Machine-learning estimates, not calculations

Crystal	Symmetry	Case	Method	Binding energy (positive if they attract) (Se_N(+1) + Cr_i(+3) → Se_N–Cr_i(+4)) [eV]
wurtzite aluminum nitride	P63mc, no. 186	complex formed by Cr in an interstitial position and a Se substitutional on N	estimated HSE06	-1.41